Compound  Symmetry  Functional  Enthalpy of formation [eV per atom]
C4H2P2OCl4  Pmm2, #25  ML-r2SCAN+rVV10  -0.42
Si4Te5  P4_2/ncm, #138  ML-HSE06+D3  0.12